ML estimates for known or invented materials (not first-principles results).

compound & symmetry & theory & result \\
\hline
Ba3Mg8Al12In & #164 & ML-r²SCAN & stiffness matrix element C44 27.9 GPa \\
CrC3Pt3H6S6 & #148 & ML-r²SCAN+rVV10 & effective mass of conduction electrons within the a–b plane 1.53 m_0 \\